Estimates from a network trained on simulations.

When amorphous 42B2O3-30Al2O3-28Y2O3 (mol%) is calculated with ML-r2SCAN meta-GGA (remark: a learned potential made the glass), the εs is 9.
We ran ML-r2SCAN meta-GGA on KYbMo2O8 (No. 60) and found that its effective mass of a hole (m*h) is 11 mₑ.
When CrSi on Si(001), with segregated Ba is calculated with ML-r2SCAN meta-GGA, the specific interfacial energy is 1.5 J/m^2.
When monoclinic HfO2(11-1) on tetragonal Si3Ge(112) [diamond structure (110)], coincidence cell 2 is calculated with ML-r²SCAN+rVV10 (remark: this method failed a lab check), the interface separation energy is 1.4 J/m^2.
We ran ML-r²SCAN+rVV10 on a-Si0.95W0.05O1.248N0.535 (remark: a learned potential made the glass) and found that its E is 114 GPa.
When N on Se's site in AgMg2AlSe4 (I-42m) (in the growth that favours it most) is calculated with ML-r²SCAN+rVV10 with HSE06 band edges (remark: further charges may be stable), the defect formation energy with EF halfway between the VBM and CBM is 2.6 eV.
We ran ML-r²SCAN+rVV10 on an Ag2Ga2Te3Se(210) slab (No. 5) and found that its surface formation energy is 0.4 J/m^2.
When amorphous Ga33Zn27Sn27Fe13 oxide is calculated with ML-r²SCAN+rVV10 (remark: a learned potential made the glass), the E is 113 GPa.